# Predictions of a model fitted to DFT for materials that may not exist

Ir(111) on In2O3(11−20) (corundum structure) / ML-r²SCAN+rVV10 with HSE06 band edges / electron barrier: -0.07 eV
AgZnNiCoSe4 (P63/mmc) / ML-r²SCAN+rVV10 / formation energy: -0.32 eV per atom
PdSi (Pnma), (011) surface plane / ML-RPBE / adsorption energy of CO by RPBE: -0.38 eV
NiSi2O5 (P-1) / ML-r²SCAN+U / predicted band gap: 3.67 eV
SrRu15Si24 (P4/mmm) / ML-DFT (r2SCAN) / shear modulus: 123 GPa
AlPS4 (I222) / ML-r²SCAN and r²SCAN+rVV10 / static dielectric constant: 5.13
FeIn8(PF6)7F6 (P1), absolute temperature 300 K / ML-DFT (r2SCAN) / isotopically pure lattice thermal conductivity: 0.43 W/(m K)
Y3AsS3 (P213), (100) surface plane / an ML model of the study of adsorption in HSE06+D4 (starting from r²SCAN's structures) / adsorption energy of O by HSE06+D4: -0.09 eV
TiP (P63/mmc) / ML-DFT (r2SCAN) / phonon-limited resistivity at 300 K: 26.9 μΩ cm
Y3AlSb4 (R3m), one yttrium and one antimony atom with their lattice sites swapped, charge: 0 / ML-DFT (r2SCAN) / energy to exchange two nearby atoms: 3.63 eV
P63/mmc Li3As(0001) on P4/nmm LaOF(100) / ML-r²SCAN+rVV10 with HSE06 band edges / valence offset (film less substrate): 3.47 eV
Al2SnTe (I-42d), (101) surface plane, from the bulk band edges / ML-r²SCAN+rVV10 / ionization energy: 4.79 eV
Ru2Si (010)/Xe (111) interface / ML-r²SCAN+rVV10 (remark: this method failed a lab check) / work of separation: 0.23 J/m²
AuAs3 (Fm-3m) / ML-DFT (r2SCAN) / plasma frequency: 9.46 eV
junction between GaSb and GaAs0.125Sb0.875 on AlAs0.5Sb0.5(001) / ML-HSE06 with spin–orbit coupling (remark: this method failed a lab check) / hole barrier from the first layer into the second: 0.10 eV
amorphous ZrO1.43N0.38 / ML-r²SCAN+rVV10 (remark: a learned potential made the glass) / Young's modulus: 147 GPa
LiTiOF3 (Pc) / ML-r²SCANh / electronic permittivity: 2.94
TlLaSnTe4 (P21) / ML-r²SCAN+rVV10 / electron effective mass: 0.52 electron masses
PrCo3B2 (P6/mmm) / ML-DFT (r2SCAN) / plasma frequency: 3.23 eV
Cs2LiPbBr5 (Cmc21) / ML-r²SCAN+rVV10 / hole mass: 1.92 m_e
La2Rh3CuSn4 (P-4m2) / ML-DFT (r2SCAN) / shear modulus: 24.4 GPa
Er2SiO5 (C2/c), (111) surface plane / an ML model of the study of adsorption in HSE06 (starting from r²SCAN's structures) / adsorption energy of H by HSE06: 0.88 eV
β-AlIn0.25Ga0.75O3/β-In0.25Ga1.75O3 on β-AlGaO3(001) / an ML model of a dielectric-dependent hybrid with spin–orbit coupling (remark: this method failed a lab check) / electron barrier from the first layer into the second: -0.75 eV
Ba3AlO4F (I4/mcm) / ML-DFT (r2SCAN) (remark: without LO-TO splitting) / highest zone-center phonon: 727 cm⁻¹
Ca2Mg2Ag (Immm), (112) surface / ML-RPBE / adsorption energy of H by RPBE: -0.42 eV
La6TlBi (Pm-3), (321) surface plane / ML-DFT (r2SCAN) / surface energy: 0.80 J/m²
a-Sc0.7B0.3O0.91N0.39–Si interface / ML-r²SCAN with hybrid band edges (remark: a learned potential made the glass; this method failed a lab check) / electron barrier: 1.54 eV
Tl3AgTe2 (P21/c) / ML-hybrid DFT (HSE06) / predicted band gap: 0.88 eV
amorphous Zn62W21Ge17 oxide / ML-r²SCAN+rVV10 (remark: a learned potential made the glass) / formation energy: -1.84 eV/atom
CoGa2TiO6 (Ibca) / ML-r²SCAN+U / hole mass: 7.6 m_e
ZrGa on an a-ZrO2 substrate / ML-DFT (r2SCAN) (remark: a learned potential made the glass; this method failed a lab check) / effective work function: 3.80 eV
TiFeRhGa (F-43m), (210) surface plane / an ML model of the study of adsorption in HSE06 (starting from r²SCAN's structures) / adsorption energy of O by HSE06: -1.67 eV